Machine-learning estimates, not calculations

surrogate HSE06 hybrid DFT gives Be on the Ga site complexed with Ni in an interstitial position in zinc-blende GaAs a binding energy (positive if they attract) (between neutral defects) of 0.76 eV. ML-estimated HSE06 hybrid DFT gives Ti on the Mg site complexed with Ti on the Mg site in periclase (MgO) a binding energy (positive if they attract) (Fermi level at the valence band's top) of -1.71 eV. ML-HSE06 hybrid DFT gives La on the In site complexed with an O monovacancy in bixbyite In2O3 in Ia-3, No. 206 a binding energy (positive if they attract) (between neutral defects) of 0.01 eV. ML-HSE06 hybrid DFT predicts that Hf on Cu's site next to Ti on Cu's site in Cu2O in Pn-3m has a binding energy (positive if they attract) (Fermi level at the conduction band's bottom) of -0.08 eV. estimated HSE06 hybrid DFT gives Ge on the Si site complexed with S on the Si site in 4H-SiC a binding energy (positive if they attract) (Fermi level at the conduction band's bottom) of 0.04 eV. ML-predicted HSE06 hybrid DFT gives B on Ge's site next to In on Ge's site in α-quartz GeO2 in P3121 a binding energy (positive if they attract) (Fermi level at mid-gap) of -0.42 eV. ML-HSE06 hybrid DFT gives Zr on the Zn site complexed with a Te monovacancy in ZnTe in F-43m, No. 216 a binding energy (positive if they attract) (between neutral defects) of 0.66 eV. ML-estimated HSE06 hybrid DFT predicts that Si on the Zr site complexed with Cr in an interstitial position in baddeleyite (ZrO2) has a binding energy (positive if they attract) (Si_Zr(0) + Cr_i(+3) → Si_Zr–Cr_i(+3)) of 1.2 eV. ML-estimated HSE06 hybrid DFT gives Be on Hf's site next to In on Hf's site in monoclinic HfO2 in P21/c a binding energy (positive if they attract) (Fermi level at the host's own trapped hole's level) of 0.96 eV. ML-estimated HSE06 hybrid DFT gives As on the Si site complexed with Ba on the Si site in alpha-quartz SiO2 in P3221, No. 154 a binding energy (positive if they attract) (As_Si(+1) + Ba_Si(-2) → As_Si–Ba_Si(-1)) of 2.59 eV. ML-predicted HSE06 hybrid DFT gives Ge on the Sn site complexed with W on the Sn site in rutile SnO2 in P42/mnm, No. 136 a binding energy (positive if they attract) (Ge_Sn(0) + W_Sn(+1) → Ge_Sn–W_Sn(+1)) of 0.07 eV. ML-predicted HSE06 hybrid DFT gives As on the N site complexed with Ti on the Al site in wurtzite AlN a binding energy (positive if they attract) (between neutral defects) of 0.49 eV.